These calculated values have been blurred a little, so none is exact.

In the approximate HSE06 with spin–orbit coupling description of AlP0.8125Sb0.1875/AlAs0.375P0.5625Sb0.0625 on GaAs(110), the conduction band offset of AlAs0.375P0.5625Sb0.0625 with respect to AlP0.8125Sb0.1875 is about 0.41 eV.
Approximate r²SCAN predicts the dopant energy at the interface relative to that in bulk Al0.25Ga0.75As for cadmium sitting on aluminum or gallium sites where the Al0.25Ga0.75As layer meets the underlying GaAs(001) (incorporated dose: 1.56x10^14 at/cm2) to be -0.06 eV.
Evaluating the E_F − E_v at the interface for NaCl-type HoS(100)/cubic LiI(100) (remark: this method failed a lab check: a barrier's change between two metals on one substrate; 4f levels left out) with approximate r2SCAN+rVV10 with HSE06 band edges gives about 4.69 eV.
The approximate r2SCAN+rVV10 with HSE06 band edges functional places the valence band offset of MgWO4 with respect to SnSe for P2/c MgWO4(010) on Cmcm SnSe(010) at -3.5 eV.
In approximate HSE, the binding energy for In_Ga⁰ + Zn_Ga⁰ -> (In_Ga–Zn_Ga)⁰ (positive means attraction) associated with In on Ga's site next to Zn on Ga's site in β-Ga2O3 (C2/m) is about -0.2 eV.
Question: For the Bi2Te2S/Cu2WS4 vdW heterojunction, what is the conduction band offset of Bi2Te2S with respect to Cu2WS4 in approximate r2SCAN+rVV10 with HSE06 band edges? Answer: -0.7 eV.
The value we adopt for the approximate r²SCAN ε(+5/+7) − E_v of the C–H complex (C_O–H_i) in ferroelectric orthorhombic HfO2 (remark: the host may rearrange around C_O–H_i(+7); C_O–H_i(+7) may not be converged; C_O–H_i(+5) may not be converged) is 1.0 eV.
Result for a Σ13(134) grain boundary in Cu with C in hole 1 and C for its tight atom, approximate r2SCAN (Ansatz, on a learned potential's structure, grain ang: 12.5, mesh ang: 48, relaxed ang: 8) level, segregation energy per defect: about -1.15 eV.
The conduction band offset of SnS with respect to MoS2 that approximate r2SCAN+rVV10 with HSE06 band edges assigns to the SnS/MoS2 vdW heterojunction is about 1.1 eV.
Result for orthorhombic TiSi(210)/tetragonal SnO2(100) (remark: this method failed a lab check: a barrier's change between two metals on one substrate), approximate r2SCAN+rVV10 with HSE06 band edges level, E_F − E_v at the interface: 2.93 eV.
For Na in an interfacial interstitial site of the Si0.75Ge0.25/Si(110) heterostructure (incorporated dose: 1.19x10^14 at/cm2) (remark: the alloy is an ordered stand-in), we find the approximate HSE dopant energy at the interface relative to that in bulk Si0.75Ge0.25 to be -0.04 eV.
When cubic CaS(100)/δ-UO3(100) is treated with approximate r2SCAN+rVV10, the ideal work of separation (W_sep) is 0.82 J m⁻².
For the minimum segregation energy for Zn in the Pt matrix (T = 650 K), the approximate r²SCAN value is about 0.13 eV.
Modelling phosphorus occupying Ge or Si lattice sites at the interface of Si0.5Ge0.5 on (110)-oriented silicon (incorporated dose: 1.19x10^14 at/cm2) (remark: the alloy is an ordered stand-in) with approximate HSE, one finds that the relative solute energy in bulk Si0.5Ge0.5 (solute in bulk Si taken as zero) is about -0.01 eV.
As for Sc in place of Al or Ga at the interface of Al0.25Ga0.75N on GaN(0001) (0.95×10¹⁴ per cm²), the dopant energy at the interface relative to that in bulk GaN with approximate r²SCAN comes out at about -0.04 eV.
Applied to Zr migration by the interstitial mechanism in BN (F-43m, zinc-blende, charge +2), approximate r²SCAN gives the 3D migration energy barrier E_m as 3.23 eV.
